Surrogate-model predictions for materials that may not exist

Formula; Symmetry; Theory; Energy of the lowest-lying plasmon [eV]
BaNi₄Sn₆; P6̄m2, #187; ML-r2SCAN; 14
Al₆C₆Cr₃Mo₉Ti; P4mm, #99; ML-r2SCAN; 21
Ba3SrIr4; P4/mmm; ML-r2SCAN; 9
Mn₃Pt; Cmcm, #63; ML-r2SCAN; 13